{"compound": "amorphous Nb94H6 at 2.381 g/cm³", "method": "ML-r2SCAN+rVV10", "remark": "a learned potential made the glass", "formation energy [eV per atom]": 0.24}
{"compound": "β-Ga0.75Al1.25O3/β-In0.5Al1.5O3 heterojunction on a (001) β-AlIn0.25Ga0.75O3 substrate", "method": "an ML model of a dielectric-dependent hybrid with spin–orbit coupling", "remark": "this method failed a lab check", "valence band discontinuity ΔEv (positive if higher in β-Al1.25Ga0.75O3) [eV]": 0.02}
{"compound": "ScPd2Ga/Si (110) Schottky contact", "method": "ML-r2SCAN with HSE06 band edges", "remark": "this method failed a lab check", "electron injection barrier [eV]": 0.46}
{"compound": "Sc2PdCoSi2", "space_group": "P-4m2", "method": "ML-r²SCAN", "plasma energy ħω_p [eV]": 2.92}
{"compound": "cubic RbF (100)/hexagonal ZnO (0001)A interface, lattice match 2", "method": "ML-r2SCAN+rVV10", "remark": "this method failed a lab check", "interfacial work of separation [J m⁻²]": 0.99}
{"compound": "triclinic HfZrN2I2", "space_group": "P-1", "system": "temperature: 300", "method": "ML-r²SCAN", "lattice contribution to the thermal conductivity at 300 K (directional average, single isotope per element, r2SCAN + BTE) [W/m-K]": 5.5}
{"compound": "IrMo on a-ZrO2", "method": "ML-r²SCAN", "remark": "a learned potential made the glass; this method failed a lab check", "Φm,eff [eV]": 4.33}
{"compound": "MgFeIr2", "space_group": "P4/mmm", "method": "ML-HSE", "estimated band-gap energy [eV]": 0.00}
{"compound": "monoclinic ZnSO3·H2O", "space_group": "P21/c", "method": "ML-r2SCAN and r2SCAN+rVV10", "εs": 6.7}
{"compound": "tetragonal SnO2 (100) covered by bcc Na (100)", "method": "ML-r2SCAN+rVV10 with HSE06 band edges", "remark": "this method failed a lab check", "electron injection barrier [eV]": -0.64}
{"compound": "SrPt2GaGe", "space_group": "P4/nmm", "method": "ML-r²SCAN", "enthalpy of formation [eV per atom]": -0.89}
{"compound": "Fm-3m Al(111) on P42/mnm ZnSb2O6(101)", "method": "ML-r2SCAN+rVV10 with HSE06 band edges", "remark": "this method failed a lab check", "electron injection barrier [eV]": -0.43}